Estimates, from a fitted model

Example 2.3. Eu₀.₈₅₅Ca₀.₀₉₅Zn₂P₂ (space group #164) has an ML-estimated bandgap of 1.10 electronvolts.
Example 2.3. Ba3BiSe4Cl has an ML-estimated bandgap of 1.55 electronvolts.
Example 2.3. Cd₀.₆₈Hg₀.₃₂Se has an ML-estimated bandgap of 1.03 electronvolts.
Example 2.3. Ca2Mg0.5Zn0.5Ge2O7 (space group P-421m) has an ML-estimated bandgap of 5.36 electronvolts.
Example 2.3. Rb2ZrMn3Cl12 has an ML-estimated bandgap of 4.22 electronvolts.
Example 2.3. Ca₂.₈₈Sr₀.₁₂N₂ has an ML-estimated bandgap of 1.85 electronvolts.
Example 2.3. Cs2KY0.4Sc0.6Cl6 has an ML-estimated bandgap of 5.89 electronvolts.
Example 2.3. Cs₂Cd₂S₃ has an ML-estimated bandgap of 3.04 electronvolts.
Example 2.3. RbH₃C₂S₃ has an ML-estimated bandgap of 4.20 electronvolts.
Example 2.3. DySmS₃ has an ML-estimated bandgap of 1.79 electronvolts.
Example 2.3. Sc₄SnS₇ has an ML-estimated bandgap of 1.51 electronvolts.
Example 2.3. MnPS has an ML-estimated bandgap of 1.37 electronvolts.